Estimated by a model fitted to DFT

formula & functional & remark & result \\
\hline
Fd-3m MgCu2(110) on F-43m InP(110) & ML-estimated r2SCAN+rVV10 & this method failed a lab check: work of separation & separation work 2 J/m2 \\
P63/mmc Zr2InN(0001) on P6222 NbGe2(10-10) & ML-estimated r2SCAN+rVV10 & - & separation work 3.5 J/m2 \\
orthorhombic CuSe2(001)/tetragonal HfH2(112) interface & ML-estimated r2SCAN+rVV10 & - & separation work 2.5 J/m2 \\
cubic BaSnO3(100)/anti-K2NiF4-type Ca4P2O(001) interface & ML-estimated r2SCAN+rVV10 & - & separation work 1.7 J/m2 \\
F-43m Li2AgSb(110) on P42/mnm SnO2(110) & ML-estimated r2SCAN+rVV10 & - & separation work 1.8 J/m2 \\
tetragonal Na2HgO2(001)/orthorhombic MgSiN2(100) interface & ML-estimated r2SCAN+rVV10 & - & separation work 1.1 J/m2 \\
Pnnm Zr2Se(010) on R-3m As(0001) & ML-estimated r2SCAN+rVV10 & - & separation work 1.8 J/m2 \\
cubic YMg(100)/cubic ZnTe(110) interface & ML-estimated r2SCAN+rVV10 & this method failed a lab check: work of separation & separation work 1.9 J/m2 \\
oP10-CrB4(101)/hexagonal Zr(0001) interface & ML-estimated r2SCAN+rVV10 & - & separation work 4.9 J/m2 \\
K(110) on LiCl(110) (rock salt structure) & ML-estimated r2SCAN+rVV10 & this method failed a lab check: a work of adhesion's change between two substrates & ideal work of separation (W_sep) 0.3 J/m2 \\
orthorhombic MoP2(010)/orthorhombic Ca2Ge(001) interface & ML-estimated r2SCAN+rVV10 & this method failed a lab check: work of separation & separation work 1.5 J/m2 \\
CsCl-type TbMg(110)/monoclinic MoO2(100) interface & ML-estimated r2SCAN+rVV10 & - & separation work 3.4 J/m2 \\
Fd-3m YPt2(111) on Pm-3m VIr3(111) & ML-estimated r2SCAN+rVV10 & - & separation work 4.3 J/m2 \\
Fm-3m Cu(100) on I-4 Cu2ZnSnS4(100) & ML-estimated r2SCAN+rVV10 & this method failed a lab check: work of separation & separation work 1.6 J/m2 \\
Pnma PtSi(100) on P212121 BaGeO3(001) & ML-estimated r2SCAN+rVV10 & this method failed a lab check: work of separation & separation work 1 J/m2 \\
Y(0001)/TaN(10−10) (tungsten carbide structure) & ML-estimated r2SCAN+rVV10 & this method has passed no lab check, and failed one on pairs that react & ideal work of separation (W_sep) 3.2 J/m2 \\
NaCl-type TbAs(100)/hexagonal Co(0001) interface & ML-estimated r2SCAN+rVV10 & - & separation work 2.4 J/m2 \\
413 MAX phase AlTi4N3(0001)/tetragonal CuAl2(211) interface & ML-estimated r2SCAN+rVV10 & - & separation work 4.1 J/m2 \\
tetragonal HgI2(001)/tetragonal CdZnTe2(001) [zincblende (100)] interface & ML-estimated r2SCAN+rVV10 & - & separation work 0.3 J/m2 \\
RuAl(110)/Si-terminated RuSi(111) (caesium chloride type) & ML-estimated r2SCAN+rVV10 & this method has passed no lab check, and failed one on pairs that react & ideal work of separation (W_sep) 3.9 J/m2 \\
cubic AgBr(111)/tetragonal LaOF(101) interface & ML-estimated r2SCAN+rVV10 & - & separation work 0.6 J/m2 \\
monoclinic ScNbO4(010)/orthorhombic Ge2ON2(010) interface & ML-estimated r2SCAN+rVV10 & - & separation work 2.1 J/m2 \\
tetragonal Ti3Ge(101)/hexagonal WSe2(0001) interface & ML-estimated r2SCAN+rVV10 & this method failed a lab check: work of separation & separation work 1 J/m2 \\
orthorhombic SrZnO2(001)/orthorhombic BaPdS2(010) interface & ML-estimated r2SCAN+rVV10 & - & separation work 1.2 J/m2 \\
tetragonal Mo2N(001)/tetragonal Ba2Nb5O9(001) interface & ML-estimated r2SCAN+rVV10 & - & separation work 3 J/m2 \\
cubic V3Sb(100)/hexagonal Zr(0001) interface & ML-estimated r2SCAN+rVV10 & - & separation work 3.6 J/m2 \\
cubic MgPd(111)/tetragonal ZrH2(101) interface & ML-estimated r2SCAN+rVV10 & - & separation work 2.3 J/m2 \\
Pm-3m LaB6(111) on Pm-3m SrMg(111) & ML-estimated r2SCAN+rVV10 & - & separation work 1.8 J/m2 \\
rutile-type IrO2(100)/A15 Nb3Au(100) interface & ML-estimated r2SCAN+rVV10 & - & separation work 5.6 J/m2 \\
Pt(111)/Ta3N5(011) (pseudobrookite type) & ML-estimated r2SCAN+rVV10 & this method failed its lab check & ideal work of separation (W_sep) 1.9 J/m2 \\
orthorhombic TiSi(110)/orthorhombic RuP2(010) interface & ML-estimated r2SCAN+rVV10 & this method failed a lab check: work of separation & separation work 2.6 J/m2 \\
face-centered cubic Al(110)/B2 PrCd(111) interface & ML-estimated r2SCAN+rVV10 & - & separation work 2.1 J/m2 \\